{"compound": "GaSb/In₀.₈₁₂₅Al₀.₁₈₇₅As₀.₇₅Sb₀.₂₅, pseudomorphic on GaSb(110)", "method": "ML-HSE06+SOC", "remark": "this method failed a lab check", "valence band offset of GaSb with respect to In₀.₈₁₂₅Al₀.₁₈₇₅As₀.₇₅Sb₀.₂₅ [eV]": 0.46}
{"compound": "non-crystalline S₀.₆₉Si₀.₂₈Sb₀.₀₃", "method": "an ML model of a learned potential", "mass density [g/cm³]": 1.79}
{"compound": "C₃Hf₈N₄", "space_group": "C2/m", "system": "(1 1 0) surface plane", "method": "ML-RPBE", "adsorption energy of atomic carbon at the GGA-RPBE level [eV]": 0.82}
{"compound": "non-crystalline SnInZnOx (Sn:In:Zn = 88:7:5)", "method": "ML-r2SCAN+rVV10", "remark": "a learned potential made the glass", "Young's modulus (Y) [GPa]": 126}
{"compound": "FeGaPd₄", "space_group": "C2/m", "method": "ML-r²SCAN", "heat of formation [eV/atom]": -0.34}
{"compound": "non-crystalline Zr₀.₇₅Ta₀.₂₅O₂.₁₂", "method": "ML-r2SCAN with HSE06's shift", "remark": "a learned potential made the glass; this method failed a lab check", "predicted Tauc bandgap E_g [eV]": 4.88}
{"compound": "Al₃N₄Ti", "space_group": "I4/mmm", "method": "ML-r²SCAN", "intrinsic resistivity at 300 K [micro-ohm cm]": 21.0}
{"compound": "Na₂Pb₃S₆Th", "space_group": "C2/m", "system": "neutral lead vacancy (V_Pb), Pb-rich", "method": "ML-r2SCAN+rVV10", "E_f [eV]": 3.17}
{"compound": "BaCa3Ti12CN20", "space_group": "C2", "method": "ML-r²SCAN", "low-frequency dielectric constant": 35.6}
{"compound": "In2GeSe", "space_group": "I-42d", "system": "interstitial Ge", "method": "ML-r2SCAN+rVV10 with HSE06 band edges", "remark": "further charges may be stable", "E(+/0) - E_VBM [eV]": 0.46}
{"compound": "non-crystalline Sn₀.₃₉Zn₀.₃₃Bi₀.₂₈O₁.₅₃", "method": "ML-r²SCAN", "remark": "a learned potential made the glass", "ε(0)": 18.3}
{"compound": "Si(110)/WS₂(0001) interface", "method": "ML-r2SCAN+rVV10", "remark": "this method failed a lab check", "W_sep [J m-2]": 0.31}
{"compound": "Cs4GeSi3", "space_group": "P-43n", "system": "temperature: 300", "method": "ML-r²SCAN", "direction-averaged phonon thermal conductivity of the isotopically pure crystal at 300 K from the Boltzmann transport equation with r2SCAN [W/m-K]": 0.296}
{"compound": "ScNi₂(111)/Y₆WO₁₂(101̄1) contact", "method": "ML-r2SCAN+rVV10 with HSE06 band edges", "remark": "this method failed a lab check", "n-type Schottky barrier height [eV]": 0.34}
{"compound": "monolayer BiOCl on TiN(110)", "method": "ML-r2SCAN+rVV10 with HSE06 band edges", "remark": "this method failed a lab check", "n-type Schottky barrier height [eV]": -0.41}
{"compound": "La3GaN", "space_group": "Pm-3m", "method": "ML-r2SCAN+rVV10", "plasma frequency [eV]": 3.30}